1. Y<sub>5</sub>PdCu<sub>4</sub> (#123): ML-r2SCAN plasma frequency 4.82 eV
2. CuAg<sub>5</sub>Rh<sub>4</sub> (#12): ML-r2SCAN plasma frequency 4.37 eV
3. La3PrAgAs6 (P63mc): ML-r2SCAN plasma frequency 2.82 eV
4. TaPdAu<sub>2</sub> (#11): ML-r2SCAN plasma frequency 4.21 eV
5. Ca2Al4Ni2Pt3Au (I4/mmm): ML-r2SCAN plasma frequency 4.73 eV
6. Ta2RhSe6 (C2/m): ML-r2SCAN+rVV10 plasma frequency 2.25 eV
7. ErAgSi (P-62m): ML-r2SCAN plasma frequency 1.38 eV
8. FeCu<sub>5</sub>Al<sub>2</sub> (#123): ML-r2SCAN plasma frequency 5.75 eV
9. Ti<sub>3</sub>NbPd<sub>12</sub> (#123): ML-r2SCAN plasma frequency 2.46 eV
10. YTa2Al2 (R-3m): ML-r2SCAN plasma frequency 3.76 eV
11. LaMgAg<sub>2</sub>Au<sub>2</sub> (#164): ML-r2SCAN plasma frequency 4.96 eV
12. Ba3Zn2Ge4 (C2/m): ML-r2SCAN plasma frequency 2.06 eV
13. Ba<sub>14</sub>Al<sub>5</sub>Zn<sub>15</sub> (#166): ML-r2SCAN plasma frequency 1.81 eV
14. Bi<sub>2</sub>IrPd<sub>4</sub>Rh (#81): ML-r2SCAN+rVV10 plasma frequency 2.71 eV
15. Sc<sub>6</sub>Co<sub>5</sub>Pd (#65): ML-r2SCAN plasma frequency 4.04 eV
16. Hf<sub>3</sub>Pd (#63): ML-r2SCAN plasma frequency 2.58 eV
17. Ti<sub>4</sub>Mn<sub>5</sub>In (#54): ML-r2SCAN plasma frequency 3.19 eV
18. Sc<sub>2</sub>TiZn (#44): ML-r2SCAN plasma frequency 2.42 eV
19. Mn<sub>2</sub>SnGe (#59): ML-r2SCAN plasma frequency 4.28 eV
20. TaNb6In (R-3m): ML-r2SCAN plasma frequency 4.12 eV
21. Mg<sub>4</sub>ZrPd<sub>3</sub> (#166): ML-r2SCAN plasma frequency 4.11 eV
22. Ca<sub>6</sub>Y<sub>3</sub>NiPtRh<sub>3</sub> (#10): ML-r2SCAN plasma frequency 2.56 eV
23. VIr<sub>2</sub>Pd (#40): ML-r2SCAN plasma frequency 3.73 eV
24. Be<sub>2</sub>V<sub>5</sub>FeSb<sub>2</sub>Mo<sub>2</sub> (#2): ML-r2SCAN plasma frequency 1.84 eV